Within ML-HSE06 with spin–orbit coupling, the InAsP (P fraction 0.9375)/InAlAs (In fraction 0.5625) heterojunction (substrate: InP(110)) (remark: this method failed a lab check) is found to have an electron barrier from the first layer into the second of 0.18 eV. Within ML-HSE06 with spin–orbit coupling, the Al0.1875Ga0.8125As0.125Sb0.875/AlSb heterojunction (substrate: InAs(110)) (remark: this method failed a lab check) is found to have an electron barrier from the first layer into the second of 0.36 eV. the ZnSeTe (Te fraction 0.125)/In0.5Al0.25Ga0.25As0.25P0.75 heterojunction (substrate: GaAs(001)) was studied in ML-HSE06 with spin–orbit coupling (remark: this method failed a lab check), where its electron barrier from the first layer into the second equals 0.09 eV. the AlAs/ZnSe heterojunction (substrate: InP(001)) was studied in ML-HSE06 with spin–orbit coupling (remark: this method failed a lab check), where its electron barrier from the first layer into the second equals -0.18 eV.